Crystal  Symmetry  Case  Method  Formation energy of the unrelaxed defect [eV]
calcium metagermanate  #185  neutral point defect V_Ca, Ca-rich chemical potentials  ML-r²SCAN  11.8
MgZn2O3  #36  neutral point defect V_Zn, Zn-rich chemical potentials  ML-r²SCAN  7.1
Ni8Mn  #139  neutral point defect V_Mn, Mn-rich chemical potentials  ML-r²SCAN  2.79
Ti2SnO5  #11  neutral point defect V_Ti, Ti-rich chemical potentials  ML-r²SCAN  15.4
Mg2Ge  Fm-3m  neutral Ge vacancy, Ge-rich  ML-r²SCAN  3.40
CuAlGeSe4  #82  neutral point defect V_Ge, Ge-rich chemical potentials  ML-r²SCAN  3.66
ZnAl  P4/mmm  neutral Zn vacancy, Zn-rich  ML-r²SCAN  0.54
Hf3PtMg7  #46  neutral point defect V_Pt, Pt-rich chemical potentials  ML-r²SCAN  3.65
U2OsC2  I4/mmm  neutral C vacancy, C-rich  ML-r²SCAN  1.66
CaPd2S4  #11  neutral point defect V_S, S-rich chemical potentials  ML-r²SCAN  1.28
Lu2TiO5  #62  neutral point defect V_O, O-rich chemical potentials  ML-r²SCAN  6.2
SrIn5  #191  neutral point defect V_Sr, Sr-rich chemical potentials  ML-r²SCAN  2.41
Zn2SnGeAs4  #82  neutral point defect V_Ge, Ge-rich chemical potentials  ML-r2SCAN+rVV10  3.32
NaInCr4Se8  #216  neutral point defect V_Cr, Cr-rich chemical potentials  ML-r²SCAN  4.16
Zr6Pd2O  #14  neutral point defect V_Zr, Zr-rich chemical potentials  ML-r²SCAN  2.81
Al5O6(YO3)  #36  neutral point defect V_Al, Al-rich chemical potentials  ML-r²SCAN  14.0
LaAuO3  #62  neutral point defect V_Au, Au-rich chemical potentials  ML-r²SCAN  5.07
Ba8SrGaIrAu3  P4/nmm  neutral Ba vacancy, Ba-rich  ML-r²SCAN  1.90
YbCrB4  #55  neutral point defect V_Yb, Yb-rich chemical potentials  ML-r²SCAN  4.66
Sc4Si3Ge3Pd4  #63  neutral point defect V_Si, Si-rich chemical potentials  ML-r²SCAN  1.68
YAsSe  #62  neutral point defect V_Y, Y-rich chemical potentials  ML-r²SCAN  7.5
MgIr3  #221  neutral point defect V_Ir, Ir-rich chemical potentials  ML-r²SCAN  1.30
Na3Pm2ErTl3AsSe9  #12  neutral point defect V_Se, Se-rich chemical potentials  ML-r2SCAN+rVV10  2.85
ErOsSi2  #63  neutral point defect V_Er, Er-rich chemical potentials  ML-r²SCAN  4.74